This document contains no calculations or measurements, only machine-learned estimates of what each named method would give. Some random noise has been added.

Estimated r2SCAN+rVV10 film-substrate work of separation (including relaxation, with the impurity remaining on the surface where it is more stable) for Au(111) on NbN(001) (rock salt structure) with Mn at 12.2 atoms per nm² between them (remark: this method has passed no lab check, and failed one on pairs that react): about 4.2 J/m².
The estimated HSE06 data give the binding energy (drop in energy from two distant neutral defects to one neutral pair) for an extra Co atom between lattice sites directly beside substitutional Ca on the Al site in LaAlO3 (R-3c) as 4.50 eV.
For CuZn(110) on TaSi2(11-21) (C40 structure) with 1/3 ML of N trapped beneath the film (remark: not checked against measurements), estimated r2SCAN gives the relaxed work of separation as 1.2 J/m2.
Estimated segregation energy for the C_Si substitutional defect sitting between the CuAl (relaxed from COD 9017528) film and the Si(110) surface (remark: an idealized interface) (estimated r2SCAN): -1.6 eV.
Note on Ni(001) on HfO2(101) (tetragonal zirconia structure) with 1.1e15 H atoms per square centimetre between them (remark: this method failed a lab check: a work of adhesion's change between two substrates): work of adhesion (energy per area to part the interface into relaxed surfaces, leaving the impurity where the energy is lower) with estimated r2SCAN+rVV10 is about 0.9 J/m².
At the estimated r2SCAN level, the interface segregation energy (lowest-energy interface site minus semiconductor bulk site) for an interface between Zr and Si(111) containing an interstitial Ni atom (remark: an idealized interface) is -1.70 eV.
Applied to interstitial Fe as a nearest neighbour of Ba on the Si sublattice in SiGe, ordered as zinc blende (the real alloy is random) (remark: all defects neutral), estimated HSE06 gives the pair binding energy as about 2.3 eV.
The estimated HSE06 binding energy (separated minus paired, all defects neutral) for BeO containing Au substituting for Be and one vanadium atom in an interstitial position as nearest neighbours is about 7.12 eV.
The estimated HSE06 number for the total complex binding energy (summed formation energies of the neutral constituents minus that of the neutral cluster) of the NSe2V cluster in silicon is about 7.53 eV.
The table lists the estimated r2SCAN+rVV10 relaxed film-substrate work of separation for a film of Cu(111) on rutile-type TiO2(110) with B at a dose of 1.2e15 cm^-2 at the interface (remark: this method failed a lab check: a work of adhesion's change between two substrates) as about 1.1 J/m2.
Evaluating the best-site segregation energy for the Hf2Au/Si(110) heterointerface hosting interstitial F (remark: an idealized interface) with estimated r2SCAN gives -2.1 eV.
According to estimated r2SCAN, the segregation energy per atom (most stable interface position minus a position inside the semiconductor) for the Ta interstitial placed at the VPt3-on-SiGe(001) interface (remark: an idealized interface) equals -3.3 eV.
Evaluating the attachment energy (one extra neutral interstitial joining a neutral cluster, positive if bound) for interstitial O added to a monovacancy with two S substituted in its first shell in silicon with estimated HSE06 gives 2.55 eV.
Here the relaxed adhesion energy (work per area to split the interface, minimized over which surface keeps the impurity) for Cd(0001) bonded to RhSi(001) (FeSi structure) with 1.1e15 H atoms per square centimetre in between (remark: not checked against measurements) is given by estimated r2SCAN as about 0.56 J/m2.
System: the 1NN complex of the P-on-Ge substitution with a single Pt interstitial in SiGe (remark: all defects neutral); functional: estimated HSE06; defect-pair binding energy: 0.62 eV.
